| compound | symmetry | case | method | remark | result |
|---|---|---|---|---|---|
| P42/n Ag4SiO4(110)/P-4m2 HgCdTe2(100) [zincblende (110)] heterojunction | - | - | ML-r2SCAN+rVV10 with HSE06 band edges | - | valence offset (film less substrate) -0.70 eV |
| CaMo2O7 | P21, #4 | at 300 kelvin | ML-r2SCAN | - | isotopically pure lattice thermal conductivity 0.72 W/(m K) |
| TiRu2O6 | P21/c | - | ML-r2SCAN | - | formation energy -1.87 eV/atom |
| amorphous Fe25Zr75 | - | - | ML-r2SCAN | a learned potential made the glass; the modulus is about 15% above a fully relaxed glass's | Young's modulus 67 GPa |
| Cs3Ge7 | R3, #146 | - | ML-r2SCAN+rVV10 | - | estimated band gap 0.77 eV |
| gadolinium oxyselenide | P63/mmc, #194 | - | ML-r2SCAN | - | electronic permittivity 5.39 |
| InSbSeS2 | P3m1 | (0001) surface | ML-RPBE | - | adsorption energy of H by RPBE 1.10 eV |
| Re(0001)/TiSi-terminated Mn5Si3-type Ti5Si3(0001) interface | - | - | ML-r2SCAN+rVV10 | this method failed a lab check | work of separation 4.40 J/m² |
| amorphous Si82B8Y6Al4 oxynitride with 25% N | - | - | ML-r2SCAN+rVV10 | a learned potential made the glass | density 2.62 g/cm³ |
| Fe2Te3S | Pm, #6 | - | ML-r2SCAN+D4 | - | formation energy -0.12 eV/atom |
| Im-3m Nb(110) contact on Immm Sr2PdO3(101) | - | - | ML-r2SCAN+rVV10 with HSE06 band edges | this method failed a lab check | electron barrier 0.35 eV |
| NiPtZn2 | P4/mmm, #123 | - | ML-r2SCAN | - | plasma frequency 6.37 eV |
| ScIr (100) | Fm-3m, #225 | - | ML-RPBE | - | adsorption energy of S by RPBE -2.35 eV |
| barium zinc tungstate (130) | I4/m, #87 | from the bulk band edges | ML-r2SCAN | - | ionization potential 5.60 eV |
| NbAu (10-10) | P63/mmc, #194 | - | ML-r2SCAN | - | work function 4.59 eV |
| Cs4AgI3 | P4/mmm, #123 | - | ML-r2SCAN+rVV10 | - | hole mass 1.03 m_e |